Rough figures, taken from calculations and perturbed at random

4H-SiC [P63mc], Mg on Si's site next to interstitial C
functional: approximate HSE06
remark: Mg_Si–C_i(+2) can rearrange into a lower defect; Mg_Si–C_i can rearrange into a lower defect
(2+/+) charge transition level above the VBM: 1.13 eV

Si$_{2}$N$_{2}$O (disilicon dinitride oxide) [Cmc2$_{1}$], fluorine-vacancy pair (F$_\text{O}$–V$_\text{Si}$)
functional: approximate HSE06
remark: the host may rearrange around v_Si(-2); v_Si can rearrange into a lower defect
binding energy of the complex (isolated defects minus complex) for (F$_\text{O}$-V$_\text{Si}$)$^{-}$ from F$_\text{O}^{+}$ + V$_\text{Si}^{2-}$: 3.98 eV

In$_{2}$O$_{3}$ (indium sesquioxide) [Ia$\bar{3}$], bromine diffusing interstitially, bixbyite, q = +1
functional: approximate r2SCAN
energy barrier for three-dimensional migration: 1.62 eV

Al$_{2}$O$_{3}$ (aluminium oxide) [R$\bar{3}$c], lanthanum diffusing interstitially, corundum, q = +3
functional: approximate r2SCAN
remark: r2SCAN's barrier changed by -0.49 eV from the smaller supercell to the larger, so it may not be converged in the cell's size; In r2SCAN a form with the displaced host atom further from the guest, or the host further rearranged, lies up to 0.6 eV below the lowest compact form
energy barrier for three-dimensional migration: 4.34 eV